Surrogate-model predictions

ML-estimated r2SCAN+rVV10 run on Zr5Te6(10-11)/MgGeAs2(001) interface (remark: this method failed a lab check: work of separation) finished: ideal work of separation (W_sep) = 1 J/m2
ML-estimated r2SCAN+rVV10 run on MnPS3(001)/Na2S(111) interface finished: ideal work of separation (W_sep) = 0.3 J/m2
ML-estimated r2SCAN+rVV10 run on Hf(10-11)/Pd2Ge(11-21) interface finished: ideal work of separation (W_sep) = 3.9 J/m2
ML-estimated r2SCAN+rVV10 run on Zr(0001)/Sr2TiO4(110) interface (remark: this method failed a lab check: work of separation) finished: ideal work of separation (W_sep) = 2.2 J/m2
ML-estimated r2SCAN+rVV10 run on WSi2(001)/BaMg2P2(0001) interface (remark: this method failed a lab check: work of separation) finished: ideal work of separation (W_sep) = 1.3 J/m2
ML-estimated r2SCAN+rVV10 run on P63/mmc Tm(10-11) on P42/nmc HfO2(101) (remark: this method failed a lab check: work of separation) finished: ideal work of separation (W_sep) = 2.4 J/m2
ML-estimated r2SCAN+rVV10 run on SrCN2(11-20)/rhombohedral BaTiO3(11-20) interface finished: ideal work of separation (W_sep) = 1 J/m2
ML-estimated r2SCAN+rVV10 run on NiSb2(110)/WC(10-10) interface finished: ideal work of separation (W_sep) = 2.7 J/m2
ML-estimated r2SCAN+rVV10 run on Pca21 ZrO2(210) on Pmc21 ScAlN2(100) [wurtzite (11-20)] finished: ideal work of separation (W_sep) = 2.1 J/m2
ML-estimated r2SCAN+rVV10 run on P63/mmc Ti(0001) on P4/mbm Nb3Si2(111) finished: ideal work of separation (W_sep) = 4.4 J/m2
ML-estimated r2SCAN+rVV10 run on Pb(100)/PrHg(110) interface finished: ideal work of separation (W_sep) = 1.3 J/m2
ML-estimated r2SCAN+rVV10 run on FeB(210)/LaZn(100) interface finished: ideal work of separation (W_sep) = 2.7 J/m2
ML-estimated r2SCAN+rVV10 run on I41md TaAs(101) on I-42d AgInS2(101) (remark: this method failed a lab check: work of separation) finished: ideal work of separation (W_sep) = 1.7 J/m2
ML-estimated r2SCAN+rVV10 run on Rh2P(111)/cubic C(111) interface (remark: this method failed a lab check: work of separation) finished: ideal work of separation (W_sep) = 3.9 J/m2
ML-estimated r2SCAN+rVV10 run on ZrRh3(100)/PtTe(0001) interface finished: ideal work of separation (W_sep) = 2.4 J/m2
ML-estimated r2SCAN+rVV10 run on hexagonal NbN(10-10)/Pd(100) interface finished: ideal work of separation (W_sep) = 2.6 J/m2